Properties predicted by machine learning

When the Rh3Te2/Si(111) interface, with interfacial Sr is calculated with ML-DFT (r2SCAN), the energy per unit interface area is -1.1 J/m^2. We ran ML-r²SCAN+U on Ta3V9Fe4Mo2O42 in Pc and found that its formation energy is -2.3 eV atom⁻¹. When magnesium diffusing interstitially in MgSiSb2 in I-42d, no. 122 (ion charge: 2, path: the easiest) is calculated with ML-r²SCAN on a learned potential's paths, the migration energy is 0.3 eV. When sodium cerate in C2/m, no. 12 is calculated with ML-DFT (r2SCAN), the formation energy is -2.7 eV atom⁻¹. We ran an ML model of a learned potential on a-As56S44 and found that its density (d) is 3.4 g/cm^3. We ran ML-DFT (r2SCAN) on Sc6Al4V4Ge6Pd5 in P-3, no. 147 and found that its intraband plasma frequency is 1.5 eV. We ran ML-r²SCAN+rVV10 on zirconium hafnium lanthanum oxynitride glass (Zr₀.₈Hf₀.₁₁La₀.₀₉O₁.₇₂₉N₀.₁₅) (remark: a learned potential made the glass) and found that its elastic modulus is 135 GPa. We ran ML-r²SCAN+rVV10 on orthorhombic Ca2Ge(001) with a rhombohedral KLaTe2(10-11) overlayer (remark: this method failed a lab check) and found that its work of separation (WoS) is 0.8 J/m^2. When a tetragonal Cu2HgSiTe4(001)/cubic Si(100) junction, fit 2 is calculated with ML-r²SCAN+rVV10 with HSE06 band edges, the VBM of Cu2HgSiTe4 relative to Si is 0.2 eV. When P on Na's site in KNaCdP12F in P1 is calculated with ML-hybrid DFT (HSE06) (remark: further charges may be stable), the (0/+) CTL above the VBM is 0.9 eV. When a hexagonal BeO(11-20)/cubic AlAs(100) junction is calculated with ML-r²SCAN+rVV10 with HSE06 band edges, the VBM of BeO relative to AlAs is -4.4 eV. When YNi2SbO6 in P21, no. 4 is calculated with ML-DFT (r2SCAN) (remark: without LO-TO splitting), the ω_max(Γ) is 696 cm-1. When Mg12Sc2Ti3O17 in P1 is calculated with ML-r²SCAN+U, the modulus of rigidity is 116 GPa. When delafossite PtCoO2(0001) with a rhombohedral As(0001) overlayer is calculated with ML-r²SCAN+rVV10 (remark: this method failed a lab check), the work of separation (WoS) is 3.6 J/m^2. When Ti2RuAg2 (0 0 1) in I4/mmm, no. 139 is calculated with ML-DFT (r2SCAN), the surface formation energy is 1.0 J/m^2. When amorphous Ca43Al42Hf15 oxide is calculated with ML-DFT (r2SCAN) (remark: a learned potential made the glass), the dielectric constant κ (static) is 12. We ran ML-r²SCAN with HSE06 band edges on gallium substituting for hafnium in ordered Hf0.75Ti0.25O2 in P-1, no. 2 (growth conditions most conducive to defect formation) (remark: further charges may be stable) and found that its defect formation energy at mid-gap is 1.2 eV. When an Al(111) coating on C(001) (diamond structure) is calculated with ML-r²SCAN+rVV10 with HSE06 band edges, the n-SBH is 4.4 eV. We ran ML-DFT (r2SCAN) on amorphous Si93Al7 oxynitride with 20% N (remark: a learned potential made the glass) and found that its dielectric constant κ (static) is 4.8. We ran ML-r²SCAN+rVV10 on a-Se69Al31 (remark: a learned potential made the glass) and found that its formation energy per atom is -0.6 eV atom⁻¹. We ran ML-hybrid DFT (HSE06) on the titanium vacancy in Ti2SnBi2O8 in Pm, no. 6 (remark: further charges may be stable) and found that its (0/+) CTL above the VBM is 0.2 eV. When Co6Te5As5Rh4 in P3m1, no. 156 is calculated with ML-DFT (r2SCAN), the formation energy is -0.2 eV atom⁻¹. We ran ML-DFT (PBEsol) on LiLa7Ni3Ag6Au (12-33) in P-3m1, no. 164 and found that its surface formation energy is 0.9 J/m^2. When Sc8O5(AlO4)(AlO3)3 in Cm, no. 8 is calculated with ML-DFT (r2SCAN), the predicted energy gap is 4.6 eV.